Surrogate-model predictions

| Crystal | Symmetry | Case | Functional | Remark | Result |
|---|---|---|---|---|---|
| monoclinic HfO$_2$ | - | defect pair of Hf-site Sr and interstitial Ni | ML-predicted HSE06 | shallow levels aren't counted | (-1/-2) defect level above the top of the valence band 3.76 eV |
| α-quartz SiO$_2$ | P3$_2$21 | defect pair of Si-site C and interstitial Fe | ML-predicted HSE06 | - | binding energy ((C$_\text{Si}$-Fe$_\text{i}$)[+1] from C$_\text{Si}$[0] + Fe$_\text{i}$[+1], positive means attraction) 0.81 eV |
| monoclinic ZrO$_2$ | - | defect pair of O-site Se and interstitial Fe | ML-estimated HSE06 | - | binding energy ((Se$_\text{O}$-Fe$_\text{i}$)[0] from Se$_\text{O}$[0] + Fe$_\text{i}$[0], positive means attraction) 0.36 eV |
| 2H-WSe$_2$ | - | defect pair of W-site K and W-site Li | ML-predicted HSE06 | shallow levels aren't counted | (-1/-2) defect level above the top of the valence band 0.76 eV |
| beta-Ga2O3 | C2/m | Al on Ga's site next to Te on O's site | estimated HSE06 | - | binding energy (neutral defects, positive means attraction) -0.03 eV |
| wurtzite AlN | - | defect pair of Al-site Fe and Al-site Li | ML-predicted HSE06 | shallow levels aren't counted | (0/-1) defect level below the bottom of the conduction band 4.46 eV |
| ZnGaInO$_4$ | P2/m | defect pair of Ga-site Ca and Ga-site Nb, ordered alloy structure | ML-HSE06 | - | binding energy ((Ca$_\text{Ga}$-Nb$_\text{Ga}$)[+1] from Ca$_\text{Ga}$[-1] + Nb$_\text{Ga}$[+2], positive means attraction) 0.89 eV |
| SiC | P63mc | S migration by the interstitial mechanism, 4H, charge -2 | ML-predicted HSE06 | - | migration barrier 1.69 eV |